Machine-learning estimates, not calculations

crystal & theory & interfacial work of separation [J/m2] \\
\hline
tin monosulfide (100)/boron arsenate (100) junction & ML-r²SCAN+rVV10 & 0.29 \\